Surrogate-model predictions

Cmcm HfGe2(010) on P63/mmc Be(0001) was studied in surrogate r²SCAN+rVV10, where its work of separation (WoS) equals 2.77 J/m^2.
Within surrogate r²SCAN+rVV10, InSe(0001) [P6_3/mmc] covered by tetragonal Nb3Si2(100) (remark: this method failed a lab check: work of separation) is found to have a work of separation (WoS) of 1.79 J/m^2.
Within surrogate r²SCAN+rVV10, orthorhombic CrB4(101) covered by hexagonal YB2(11-20) is found to have a work of separation (WoS) of 3.52 J/m^2.
tetragonal SrTiN2(001) covered by cubic TbN(100) was studied in surrogate r²SCAN+rVV10, where its work of separation (WoS) equals 0.78 J/m^2.